Compound; Symmetry; Functional; Hole mass [m_e]
rubidium gallium neptunium sulfide Rb2Ga2NpS4; C2/m; ML-r2SCAN+rVV10; 1.36
potassium sodium protactinium chloride KNaPaCl6; P-31c; ML-r2SCAN+rVV10; 48
La4Nb2O11; P-1; ML-r2SCAN meta-GGA; 6.5
P10H11ClO3S; P-1; ML-r2SCAN+rVV10; 5.5